ML-r2SCAN with HSE06 band edges gives the point defect V(N) in ScIn2Ga4N7 [Cm] (remark: further charges may be stable) a (0/1+) thermodynamic transition level above the valence band edge of 2.28 eV. ML-hybrid DFT (HSE06) predicts that Sc2Mn3Co [P6_3/mmc] has an estimated VBM–CBM gap of 0.00 eV.